Estimates from a network trained on simulations for known or invented materials (not simulated directly)

ML-r2SCAN and r2SCAN+rVV10 gives C21H12ClN3O in P-1 a static permittivity of 4.27.
ML-r2SCAN predicts that Mn2NbPd2Rh in P3m1 has a bulk modulus of 163 GPa.
ML-HSE06 predicts that CsNa2CuAg2Sb2 in C2/m has an estimated band gap of 1.02 eV.
ML-r2SCAN gives CuGa3P2O2 in P-4m2 a mean lattice thermal conductivity with one isotope of each element at 300 K by the Boltzmann equation in r2SCAN of 7.3 W/(m K).
ML-r2SCAN with HSE06 band edges gives a WN contact on β-Ga2O3(-201) (remark: this method failed a lab check) an electron barrier of 0.13 eV.
ML-HSE06 predicts that SrEu2Nb2CrF18 in C2 has an estimated band gap of 1.04 eV.
ML-r2SCAN gives F in the Pt matrix (T = 400 K) a free energy of segregation to grain boundaries of -0.70 eV.
ML-r2SCAN predicts that crystalline ScVN2 on amorphous HfO2 (remark: a learned potential made the glass) has a unrelaxed work of separation of 1.91 J/m².
ML-r2SCAN+rVV10 gives ordered In0.2Al0.8Sb0.8As0.2 in R3m a bulk modulus of 58 GPa.
ML-r2SCAN+rVV10 with HSE06 band edges predicts that the trigonal Te(10-10)/hexagonal WS2(0001) interface, lattice match 2 has a valence offset (film less substrate) of 0.71 eV.
ML-PBEsol gives AlCoO20 in Pm (remark: without LO-TO splitting) a top optical phonon of 1796 cm⁻¹.
ML-r2SCAN+rVV10 gives Sr2PoBr2 in P-3m1 a mean electron mass of 0.46 electron masses.
an ML model of a learned potential gives a-Sb–S (26 at.% Sb and 74 at.% S) a density of 3.44 g/cm³.
ML-r2SCAN+rVV10 gives Pn-3m Cu2O(110) on I-43m Li3NbO4(110) (remark: this method failed a lab check) a work of separation of 1.21 J/m².
ML-r2SCAN with HSE06 band edges gives a samarium atom occupying a calcium lattice site (SmCa) in Ca2Ge7O16 in P-4b2 (under the most favorable growth conditions for the defect) (remark: further charges may be stable) a formation energy with Fermi level in mid gap of -0.66 eV.
ML-r2SCAN, quasi-harmonic to first order gives SnPb5C4 in C2/m a mean linear thermal expansion at 300 K by r2SCAN of 13.6 10⁻⁶/K.
an ML model of the study of adsorption in HSE06+D4 (starting from r2SCAN's structures) gives a (110) slab of LiPr2Pt2 in P4/mbm an adsorption energy of CO by HSE06+D4 of -1.64 eV.
ML-HSE06 + SOC gives the SiGe (Ge fraction 0.65625)/SiGe (Ge fraction 0.5625) heterojunction, coherently strained to (001)-oriented Si (remark: this method failed a lab check) an electron barrier from the first layer into the second of -0.03 eV.
ML-r2SCAN+rVV10 with HSE06 band edges gives the Pt3Sn(111)–baddeleyite-type ZrO2(−111) interface an electron barrier of 2.02 eV.
ML-r2SCAN gives TaSi on amorphous HfSiO4 (remark: a learned potential made the glass; this method failed a lab check) an effective work function of 4.34 eV.
ML-r2SCAN predicts that Ca2Mg(CO3)3 in Cc (for T = 300 K) has an isotopically pure lattice thermal conductivity of 1.51 W/(m K).
ML-r2SCAN predicts that a neutral gallium monovacancy (VGa) in Pt3Ga in I4/mcm (Ga-rich growth conditions) has a defect formation energy of 2.78 eV.
ML-r2SCAN+U gives Ba2CuMoO6 in Pbcn an energy of formation of -2.40 eV per atom.
ML-r2SCAN gives Sr2Zn4Sn3Bi in P-4m2 an estimated band gap of 0.00 eV.
ML-HSE06 gives Ti on V's site in YVO4 in Cmcm (remark: further charges may be stable) a transition level above valence band (+1/0) of 1.04 eV.
ML-r2SCAN gives the (001) surface of NiPt3 in I4/mmm a work function of 5.14 eV.
ML-HSE06 predicts that Co2OF3 in P-1 has an electronic permittivity of 3.51.
ML-DD-r2SCANH with spin-orbit coupling gives BaMoO4 in Pm-3n an estimated band gap of 7.68 eV.
ML-r2SCAN+rVV10 gives SiTaSe6 in C2/m a plasma frequency of 2.29 eV.
ML-r2SCAN+rVV10 predicts that cubic ScPd3(100) on rhombohedral Bi(01-12), lattice match 4 (remark: this method failed a lab check) has a work of separation of 2.02 J/m².
ML-r2SCAN, quasi-harmonic to first order gives MnTe in Fd-3m a mean linear thermal expansion at 300 K by r2SCAN of 11.3 10⁻⁶/K.
ML-r2SCAN+rVV10 gives two-layer Sb2Te (remark: this method failed a lab check) a work of separation of 0.374 J/m².